Throughout this document, values are a machine-learned model's estimates of what the named functional would produce, not calculations or measurements. Some random noise has been added.

Q: What is the ML-predicted HSE06 pair binding energy (neutral charge states, negative if unbound) for a single Bi atom replacing Si next to an interstitial H atom in SiGe, ordered as zinc blende (the real alloy is random)? A: 0.3 eV.
Method: ML-predicted HSE06; property: defect binding energy (pair and separate parts all uncharged, positive means bound); structure: monolayer MoSe2 with an extra B atom on the monolayer sitting right next to one Ta atom adsorbed on the sheet; value: about 2.0 eV.
The ML-predicted HSE06 number for the defect-defect binding energy of rock-salt MgO containing one Fe atom in an interstitial position and one Li atom in place of a host Mg atom as nearest neighbours (remark: all defects neutral) is about 6.8 eV.
When the Pd-on-C substitution and substitutional Cr side by side in C is treated with ML-predicted HSE06, the binding energy (drop in energy from two distant neutral defects to one neutral pair) is 2.4 eV.
For the defect binding energy (pair and separate parts all uncharged, positive means bound) for the nearest-neighbour pair of S at a site normally held by O and a single Se atom replacing O in rock-salt MgO, the ML-predicted HSE06 value is -0.6 eV.
The neutral-state binding energy for Bi substituting for O and Co on the Zn sublattice in adjacent positions in the wurtzite ZnO lattice, according to ML-predicted HSE06, is about 2.6 eV.
Modelling ZrO2 (P21/c) with a single B interstitial sitting right next to Mn occupying one Zr site with ML-predicted HSE06, one finds that the neutral-pair binding energy (positive when the pair is more stable than its separate neutral parts) is about 5.3 eV.
Density functional theory with ML-predicted HSE06 puts the neutral complex binding energy for germanium with one Mn atom in an interstitial position sitting right next to C on the Ge sublattice at 2.14 eV.
For the Hf_Ga substitutional defect directly beside the Cl_N substitutional defect in GaN (P63mc), the neutral binding energy (referenced to the two isolated neutral defects, positive if pairing is favoured) expected from ML-predicted HSE06 is 0.2 eV.
In the case of a defect pair in germanium with a substitutional Sr atom next to the Zn_Ge substitutional defect, the defect binding energy (pair and separate parts all uncharged, positive means bound) from ML-predicted HSE06 is about 1.72 eV.
